Machine-learning estimates, not calculations

## α-Al2O3, complex of Fe substituting for Al and Se at an O site
ML-estimated HSE06 results
remark: shallow levels aren't counted
-1/-2 level, VBM-referenced: 7.32 eV